The numbers that follow are not calculations or measurements: all are machine-learned estimates of what the specified method would give. Some random noise has been added.

In the case of tantalum(110)/sodium chloride (001) with sulfur at 10.3 atoms per nm² between film and substrate (remark: not checked against measurements), the work of adhesion (energy per area to part the interface into relaxed surfaces, leaving the impurity where the energy is lower) from ML-r2SCAN is about 0.0 J m-2.
The ML-r²SCAN+rVV10 relaxed adhesion energy (work per area to split the interface, minimized over which surface keeps the impurity) for the interface between copper(111) and titanium nitride (110) containing sulfur at a dose of 7.9e14 cm^-2 (remark: this method has passed no lab check, and failed one on pairs that react) is 1.67 J m-2.
System: an interface holding an amount of nitrogen equivalent to 0.57 ML between silver(111) and baddeleyite-structured zirconia(111) (remark: not checked against measurements); functional: ML-r2SCAN; relaxed separation energy per unit area: 0.1 J m-2.
The value we adopt for the ML-r2SCAN work of adhesion (energy per area to part the interface into relaxed surfaces, leaving the impurity where the energy is lower) of the Al₃Sc(111)-on-aluminum fluoride (011̄2) interface carrying nitrogen at a coverage of 0.85 ML (remark: not checked against measurements) is 0.8 J m-2.
